Approximate values from a learned model (not simulated directly)

[ML-r2SCAN meta-GGA] Ga₂La₆P in Fm3̄m: Debye temperature θ_D from the average phonon frequency = 193 K
[ML-r2SCAN+rVV10] Bi₃V₄Mn₂Sc₆Te₅ in P4̄m2: Young's modulus = 105 GPa